Estimates, from a fitted model

Columns: ML-estimated band gap E_g [eV]; ML-estimated room-temperature thermal conductivity [W/(m K)]
Na0.9Li0.1PrTe2 | 1.9, 1.15
KLaSiS4 | 3.9, 1.18
GaN0.9999C0.0001 | 3.4, 181
Cu2ZnSn0.2Ge0.8S4 | 2.0, 3.05
cesium copper tin telluride (CsCuSnTe3) | 0.56, 0.57
Y1.99Eu0.01O2Se | 3.7, 7.1
K2Ga3TeS6 | 2.7, 1.04
Sr2PSbSe5 [P21] | 1.7, 0.60
MgTe2Cd | 2.4, 2.53
Eu3Al3As5S20 | 1.9, 1.39
Er(InO2)3 | 3.3, 7.9
SrTl2SiSe4 | 1.9, 0.426
InH4NCl4 [I41/a, tetragonal] | 4.7, 1.09
Hf0.35Ti0.65Se2 | 0.20, 2.79
CsBaPS4 | 4.0, 0.83
Sr3Cd2C2N6 | 2.8, 2.62
Al0.25Ga0.75PO4 | 7.0, 3.04
cesium molybdenum bromide (CsMo4Br11) | 2.3, 0.98
vanadium titanium oxide (V0.3Ti2.7O5) | 0.43, 3.24
K2Zn3Ge2S8 | 3.2, 1.45
Rb2Gd2SnTe4S | 1.3, 0.53
OsSeO | 1.0, 9.7
strontium calcium aluminum sulfide (Sr10CaAl6S20) | 3.6, 1.08
Mg1.99Cr0.01SiO4 | 7.4, 7.5
Mg(InC)2 | 1.3, 9.1
CuCo3.98Ni0.02GaS8 | 0.56, 3.72
Cu1.72Zn1.16Sn0.9801Ge0.0099Se4 [I-4, tetragonal] | 1.0, 3.21
SrPrAg0.92Na0.08O3 | 3.2, 1.52
Ag0.2Bi1.8Te2S | 0.30, 0.56
Ag3AsSe2.94S0.06 | 1.8, 0.247
Mg0.21Mn0.79GeN2 [Pna21, orthorhombic] | 2.8, 9.3
Zn4Sb2O9 | 3.5, 5.1